Estimates, from a fitted model

The ML-estimated static dielectric constant of Ti$_{2}$SnO$_{6}$ is roughly 76.
CuAs$_{2}$'s room-temperature ML-estimated lattice thermal conductivity is 3.6 W m⁻¹ K⁻¹.
Note that the room-temperature ML-estimated room-temperature resistivity of AlInPt is 13 μΩ cm.
IIRC the ML-estimated band-gap energy of Ba$_{0.85}$Ag$_{0.15}$Sb is around 0.17 electronvolts.
Actually the ML-estimated bulk modulus of Cs2Cr4Se13 is 24.1 GPa.
If I recall correctly, Li$_{3}$InS$_{3}$ has an ML-estimated melting temperature T_m of 1054 K.
Here, hexagonal ReNi (P6$_{3}$/mmc) has an ML-estimated lattice parameter a of 2.46 Å.
The room-temperature ML-estimated static relative permittivity for CaSi$_{2}$(LaO$_{4}$)$_{2}$ is approximately 13.5.
Near room temperature, the ML-estimated band gap of Ag$_{6}$Cu$_{4}$Ge$_{2}$Se$_{15}$Sn$_{3}$ is 0.51 eV.
We study CuSi, whose ML-estimated volume modulus is 107 GPa.
Ba$_{2}$CaTi$_{2}$S$_{6}$O (room temperature) — ML-estimated band gap: 1.88 eV
One useful number: In1.9Ga0.1Te3 has an ML-estimated band gap E_g of 1.32 eV.
We take the ML-estimated compression modulus of Dy2Zr2S7 to be 96 GPa.
Recall that the ML-estimated formation energy of Co0.8514Mn0.0086Te is -0.24 eV atom⁻¹.
-- ML-estimated second-order elastic constant C11 of Cs$_{2}$Dy$_{4}$O$_{7}$ is 161 gigapascals
ML-estimated bulk modulus B of Na3Si4 at 300 K: 44.8 GPa